# ML estimates for materials that may not exist (not calculations)

## In0.625Al0.375As0.375Sb0.625–In0.1875Al0.4375Ga0.375Sb heterointerface, coherently strained to (001)-oriented GaSb
ML-HSE06+SOC results
remark: this method failed a lab check
hole barrier from the first layer into the second: -0.2 eV

## AlAs0.4375Sb0.5625/In0.875Ga0.125As0.5P0.5 on InAs0.625P0.375(001)
ML-HSE06+SOC results
remark: this method failed a lab check
hole barrier from the first layer into the second: 0.2 eV

## SiGe (28.125% Ge)–InGaSb (12.5% In) heterointerface, coherently strained to (001)-oriented InP
ML-HSE06+SOC results
remark: this method failed a lab check
hole barrier from the first layer into the second: -0.6 eV

## SiGe (9.375% Ge)–SiGe (28.125% Ge) heterointerface, coherently strained to (001)-oriented Si0.4375Ge0.5625
ML-HSE06+SOC results
remark: this method failed a lab check
hole barrier from the first layer into the second: -0.1 eV

## InGaAs (68.75% In)–In0.625Al0.1875Ga0.1875As0.1875P0.8125 heterointerface, coherently strained to (001)-oriented In0.875Al0.125As
ML-HSE06+SOC results
remark: this method failed a lab check
hole barrier from the first layer into the second: 0.2 eV

## GaP–InGaP (31.25% In) heterointerface, coherently strained to (001)-oriented GaAs
ML-HSE06+SOC results
remark: this method failed a lab check
hole barrier from the first layer into the second: 0.1 eV

## Ge–Zn0.6875Cd0.3125S0.625Se0.375 heterointerface, coherently strained to (001)-oriented In0.5625Al0.4375P
ML-HSE06+SOC results
remark: this method failed a lab check
hole barrier from the first layer into the second: 1.7 eV

## InGaSb (18.75% In)–InGaSb (37.5% In) heterointerface, coherently strained to (001)-oriented GaSb
ML-HSE06+SOC results
remark: this method failed a lab check
hole barrier from the first layer into the second: -0.1 eV

## ZnS0.125Se0.875/In0.375Al0.625As0.6875Sb0.3125 on GaAs(001)
ML-HSE06+SOC results
remark: this method failed a lab check
hole barrier from the first layer into the second: -1.4 eV

## In0.25Al0.75P/In0.5625Ga0.4375P on GaP(001)
ML-HSE06+SOC results
remark: this method failed a lab check
hole barrier from the first layer into the second: -0.5 eV

## AlAs0.5P0.5/Si on GaP(001)
ML-HSE06+SOC results
remark: this method failed a lab check
hole barrier from the first layer into the second: -0.4 eV

## Zn0.375Cd0.625Se/AlAs on GaSb(001)
ML-HSE06+SOC results
remark: this method failed a lab check
hole barrier from the first layer into the second: -0.6 eV

## CdSSe (43.75% Se)–CdSSe (12.5% Se) heterointerface, coherently strained to (001)-oriented GaSb
ML-HSE06+SOC results
remark: this method failed a lab check
hole barrier from the first layer into the second: 0.1 eV

## MgSSe (50% Se)–InAlAs (81.25% In) heterointerface, coherently strained to (001)-oriented GaSb
ML-HSE06+SOC results
remark: this method failed a lab check
hole barrier from the first layer into the second: -1.7 eV

## InGaAs (25% In)–In0.125Al0.4375Ga0.4375Sb heterointerface, coherently strained to (001)-oriented GaAs
ML-HSE06+SOC results
remark: this method failed a lab check
hole barrier from the first layer into the second: -0.9 eV

## InGaAs (12.5% In)–AlAsSb (31.25% Sb) heterointerface, coherently strained to (001)-oriented InP
ML-HSE06+SOC results
remark: this method failed a lab check
hole barrier from the first layer into the second: 0.3 eV

## InGaAs (12.5% In)–Al0.375Ga0.625As0.875P0.125 heterointerface, coherently strained to (001)-oriented GaAs
ML-HSE06+SOC results
remark: this method failed a lab check
hole barrier from the first layer into the second: 0.3 eV

## Al0.625Ga0.375As0.875Sb0.125–AlGaAs (75% Al) heterointerface, coherently strained to (110)-oriented InP
ML-HSE06+SOC results
remark: this method failed a lab check
hole barrier from the first layer into the second: 0.2 eV

## Al0.5Ga0.5As0.1875Sb0.8125–InAsSb (6.25% Sb) heterointerface, coherently strained to (001)-oriented GaSb
ML-HSE06+SOC results
remark: this method failed a lab check
hole barrier from the first layer into the second: 0.3 eV

## In0.375Ga0.625As0.8125Sb0.1875/In0.5Al0.5As on GaSb(110)
ML-HSE06+SOC results
remark: this method failed a lab check
hole barrier from the first layer into the second: 0.4 eV

## AlAs–HgZnS (37.5% Hg) heterointerface, coherently strained to (001)-oriented GaAs
ML-HSE06+SOC results
remark: this method failed a lab check
hole barrier from the first layer into the second: 0.6 eV

## AlGaN (43.75% Al)–In0.3125Al0.375Ga0.3125N heterointerface, coherently strained to (0001)-oriented Al0.9375Ga0.0625N
ML-HSE06+SOC results
remark: this method failed a lab check
hole barrier from the first layer into the second: -0.5 eV

## InAs–In0.3125Al0.375Ga0.3125As heterointerface, coherently strained to (001)-oriented In0.25Al0.75As
ML-HSE06+SOC results
remark: this method failed a lab check
hole barrier from the first layer into the second: 0.4 eV

## AlAs0.625P0.375/Al0.125Ga0.875As0.8125P0.1875 on GaAs(001)
ML-HSE06+SOC results
remark: this method failed a lab check
hole barrier from the first layer into the second: -0.6 eV

## InAs/In0.3125Al0.6875As on AlSb(001)
ML-HSE06+SOC results
remark: this method failed a lab check
hole barrier from the first layer into the second: 0.1 eV

## In0.25Ga0.75As0.25P0.75–InGaP (87.5% In) heterointerface, coherently strained to (001)-oriented GaSb
ML-HSE06+SOC results
remark: this method failed a lab check
hole barrier from the first layer into the second: 0.3 eV

## In0.4375Al0.5625As0.75Sb0.25–InAs0.75P0.1875Sb0.0625 heterointerface, coherently strained to (110)-oriented InP0.5625Sb0.4375
ML-HSE06+SOC results
remark: this method failed a lab check
hole barrier from the first layer into the second: 0.0 eV

## InP–Sn heterointerface, coherently strained to (001)-oriented GaAs
ML-HSE06+SOC results
remark: this method failed a lab check
hole barrier from the first layer into the second: -0.9 eV

## InAlP (31.25% In)–SiGe (25% Ge) heterointerface, coherently strained to (001)-oriented Ge
ML-HSE06+SOC results
remark: this method failed a lab check
hole barrier from the first layer into the second: -0.8 eV

## MgTe–HgCdTe (37.5% Hg) heterointerface, coherently strained to (001)-oriented CdTe
ML-HSE06+SOC results
remark: this method failed a lab check
hole barrier from the first layer into the second: -0.8 eV

## InGaAs (93.75% In)–AlAsSb (87.5% Sb) heterointerface, coherently strained to (001)-oriented InP
ML-HSE06+SOC results
remark: this method failed a lab check
hole barrier from the first layer into the second: -0.2 eV

## Si0.65625Ge0.3125Sn0.03125–Ge heterointerface, coherently strained to (001)-oriented GaAs
ML-HSE06+SOC results
remark: this method failed a lab check
hole barrier from the first layer into the second: -0.4 eV